A fitted model's guesses for possibly hypothetical materials:

crystal	functional	remark	energy of formation from the elements [eV per atom]
amorphous P0.67Si0.19Sn0.14O2.335	ML-r2SCAN+rVV10	a learned potential made the glass	-2.32